Estimated by a model fitted to DFT

1. LiZn(111) (Fd-3m)/Cd₂GeAs₄(100) (Pnma) interface: ML-estimated r2SCAN+rVV10 (remark: this method failed a lab check: work of separation) work of separation 1.2 J/m²
2. Ac(100) (Fm-3m)/SrO(100) (Fm-3m) interface: ML-estimated r2SCAN+rVV10 (remark: this method failed a lab check: work of separation) work of separation 0.7 J/m²
3. Ag(111) (Fm-3m)/MgTe₂O₅(010) (Pbcn) interface: ML-estimated r2SCAN+rVV10 (remark: this method failed a lab check: work of separation) work of separation 0.7 J/m²
4. Pnma InSbS3(001) on P4/nmm SnO(001): ML-estimated r2SCAN+rVV10 work of separation 0.3 J/m²
5. K₂Pt(111) (Fm-3m)/SrSi₆N₈(010) (Imm2) interface: ML-estimated r2SCAN+rVV10 work of separation 0.6 J/m²
6. TaSi₂(10-10) (P6₄22)/YB₂(10-11) (P6/mmm) interface: ML-estimated r2SCAN+rVV10 work of separation 3.5 J/m²
7. CsPbCl₃(110) (Pm-3m)/CuInS₂(110) (I-42d) interface: ML-estimated r2SCAN+rVV10 work of separation 0.4 J/m²
8. P63/mmc C(0001) on Pna21 CdP2(110): ML-estimated r2SCAN+rVV10 (remark: this method failed a lab check: work of separation) work of separation 0.3 J/m²